Approximate values from a learned model for real and hypothetical materials (not calculations):

ML-r2SCANh run on CuBS2 (P-4m2) finished: static permittivity = 8.2
ML-r2SCAN+rVV10 run on Pnma SrHfO3(010)/P42/nmc HgI2(001) interface (remark: this method failed a lab check) finished: work of separation = 0.39 J/m²
ML-r²SCAN run on amorphous Zr60Y18Ta12Zn10 alloy (remark: a learned potential made the glass; the modulus is about 15% above a fully relaxed glass's) finished: Young's modulus = 61 GPa
ML-r²SCAN run on Ta3Fe6Co13Cu3Ir3 (F-43m) finished: bulk modulus = 216 GPa
ML-r²SCAN run on Y3GaSi3 (Imm2) finished: shear modulus = 67 GPa
ML-r2SCAN with HSE06 band edges run on interface between IrSi and diamond(110) (remark: this method failed a lab check) finished: electron barrier = 4.54 eV
ML-r²SCAN run on SrCr3As6 (C2/c) (remark: without LO-TO splitting) finished: top optical phonon = 300 cm⁻¹
ML-r2SCAN+rVV10 with HSE06 band edges run on Mo(111)/1L ZrS2 (remark: this method failed a lab check) finished: electron barrier = 0.53 eV
ML-r2SCAN+rVV10 run on Sc9TiSn2S18 (P63/mcm) finished: energy of formation = -1.82 eV per atom
ML-r²SCAN run on LiSi2N3 (Cmc21), v_N⁰, N-rich finished: defect formation energy = 5.43 eV
ML-r²SCAN run on SrPd2Ga3 (P6/mmm) finished: shear modulus = 42.2 GPa
ML-r2SCAN+U, with HSE06's ε∞ run on TlNiF3 (P63/mmc) finished: static permittivity = 15.2
ML-r²SCAN run on Ag2CdZn3In2S8 (P-1) finished: predicted band gap = 1.42 eV
ML-r2SCAN+rVV10 with HSE06 band edges run on Cu(111)/AlF3(11−20) interface finished: electron barrier = 1.78 eV
ML-r²SCAN run on NaInBiSb3 (Pnma) finished: electronic permittivity by r2SCAN = 17.9
ML-r²SCAN run on BaHfIr(001) slab (P4/nmm) finished: surface energy = 0.20 J/m²